Predictions of a model fitted to DFT for real and hypothetical materials (not simulated directly).

crystal & space group & method & result \\
\hline
rhombohedral Cs$_{2}$TiTe$_{3}$O$_{12}$ & R$\bar{3}$m, No. 166 & ML-HSE06, on the structure from r2SCANh & high-frequency dielectric constant (HSE06) 3.8 \\
orthorhombic Cs$_{4}$SnGe$_{8}$ & Pmn2$_{1}$, No. 31 & ML-r2SCAN meta-GGA & electronic dielectric constant 6.9 \\